Approximate values from a learned model for materials that may not exist

We ran ML-r²SCAN on Sc12Fe3BiRh3 (space group Pmm2) and found that its bulk modulus is 80 GPa.
We ran ML-r²SCAN on Mn4RuRh3 (space group I4/mmm) and found that its heat of formation is -0.3 eV/atom.
When amorphous Ba67Na27B6 oxide is calculated with ML-r²SCAN (remark: a learned potential made the glass), the zero-frequency dielectric constant is 16.
When HfScTiSe6 (space group C222_1, orthorhombic) is calculated with ML-r2SCAN+rVV10, the heat of formation is -1.4 eV/atom.
When a (110)-oriented Cd2OPo surface (space group I-42d, tetragonal) is calculated with ML-r²SCAN, the specific surface energy is 0.3 J/m^2.
When Rb2PaCl7 (space group C2/c, monoclinic) is calculated with ML-r2SCAN+rVV10, the predicted E_gap is 2.7 eV.
We ran ML-r2SCAN+rVV10 on MnZn12As23 (space group P1, triclinic) and found that its heat of formation is -0.2 eV/atom.
We ran ML-r2SCAN+rVV10 on I4/mmm In(101) on P-43n Ag3PO4(100) (remark: this method failed a lab check) and found that its interface separation energy is 1.5 J/m^2.
When Bi(0001) on MgSiN2(100) (β-NaFeO2 structure) is calculated with ML-r2SCAN+rVV10 (remark: this method failed a lab check), the work of interfacial separation per unit area is 0.6 J/m^2.
When the F-terminated diamond(001)–Ir2Si interface is calculated with ML-r²SCAN, the interfacial energy is -2.3 J/m^2.
We ran ML-r2SCAN+rVV10 on a (102)-oriented Na14MnPd3 surface (space group I-42m, tetragonal) and found that its workfunction is 2.7 eV.
When rhombohedral RbDyS2(0001) on a monoclinic Cu2SiS3(010) substrate is calculated with ML-r2SCAN+rVV10 with HSE06 band edges (remark: 4f levels left out), the valence band step from Cu2SiS3 to RbDyS2 is 1.6 eV.